formula & symmetry & case & theory & remark & result \\
\hline
ZrC(100)/monolayer ZrNCl & - & - & ML-r2SCAN+rVV10 & - & unrelaxed work of separation W_sep 0.52 J m⁻² \\
orthorhombic Sr2CdBiSb & #36 & - & ML-r2SCAN+rVV10 & - & valence-band hole effective mass 0.314 m_0 \\
Tl2Hg5S8 & I-4m2 & neutral Hg vacancy, Hg-rich & ML-r2SCAN+rVV10 & - & formation energy E_f 1.89 eV \\
cubic SrMg4Ga & #225 & - & ML-r²SCAN & - & compression modulus 36.2 GPa \\
(010) monoclinic In2Nb2O7 surface & #8 & from the bulk band edges & ML-HSE06 & - & E_vac − E_VBM 6.16 eV \\
a-Ge29As28Te22Si18Se3 & - & - & ML-r2SCAN+D3 & a learned potential made the glass & per-atom formation energy 0.05 eV per atom \\
tetragonal NiIr2O6 & #136 & - & ML-r2SCAN+U & - & shear modulus G 100 GPa \\
Ag & - & dilute Fe impurity & ML-r²SCAN & - & impurity solution energy relative to its pure element 1.23 eV \\
tetragonal CaTm6Cd2Cl12O6 & #115 & - & ML-r²SCAN & - & compression modulus 65 GPa \\
monolayer ZrNCl on In(101) & - & - & ML-r2SCAN+rVV10 with HSE06 band edges & this method failed a lab check & E_c − E_F at the interface 0.16 eV \\
orthorhombic Sc2Ni2Cu & #71 & - & ML-r2SCAN+rVV10 & - & compression modulus 126 GPa \\
melilite-type Er2Be2GeO7 & - & - & ML-r²SCAN & - & valence-band hole effective mass 5.5 m_0 \\
rhombohedral Ba3As2O8(0001)/tetragonal K2HgO2(110) stack & - & - & ML-r2SCAN+rVV10 & this method failed a lab check & work of separation 0.46 J m⁻² \\
monoclinic Ca2InAs2PtS9 & #12 & - & ML-r2SCAN+rVV10 & - & shear modulus G 16.0 GPa \\
orthorhombic Sc7O8 & #34 & - & ML-r2SCAN+U & - & compression modulus 168 GPa \\
amorphous Ti55Y24Ta21 & - & - & ML-r²SCAN & a learned potential made the glass & density (d) 6.70 g/cm³ \\